README: all listed values are machine-learned estimates of what the stated method would give and should not be cited as calculations or measurements. Some random noise has been added.

For the bulk-to-interface transfer energy (dopant energy at the best interface site minus that in the semiconductor) for substitutional Se at the interface that Si(110) forms with V3Ge (remark: an idealized interface), the ML-estimated r2SCAN value is -1.73 eV.
System: SrO-ended cubic perovskite-type SrTiO3(001) covered first with 1.2e15 B atoms per square centimetre and then with W(110) (remark: not checked against measurements); functional: ML-estimated r2SCAN; work of separation (relaxed, with the impurity staying on whichever surface gives the lower energy): about 1.3 J/m2.
The value we adopt for the ML-estimated HSE06 pairing energy (isolated neutral defects minus neutral pair, positive if bound) of the 1NN complex of an extra Zn atom between lattice sites with Ta occupying one Ga site in InGaZnO4 (P2/m) is -0.53 eV.
ML-estimated HSE06 | a pair of adjacent defects in SiGe comprising the Cu_i defect and the F-on-Si substitution (remark: all defects neutral) | defect-pair binding energy | 2.3 eV
Within the ML-estimated HSE06 approximation, the trap binding energy (last interstitial only, all species neutral, positive if trapped) for the defect in silicon made by adding S at an interstitial site to a vacant site bordered by three Sn in substitutional positions takes the value 3.9 eV.
Within ML-estimated r2SCAN+rVV10, the relaxed interfacial work of separation for the Ag(001)/rutile-type MgF2(110) boundary decorated with 6.1e14 Cl atoms per square centimetre (remark: this method failed a lab check: a work of adhesion's change between two substrates) comes to 0.48 J/m2.
Going by ML-estimated HSE06, the neutral complex binding energy for vanadium occupying one Ga site with Sb at a site normally held by As as its nearest neighbour in zinc-blende GaAs should be 0.5 eV.
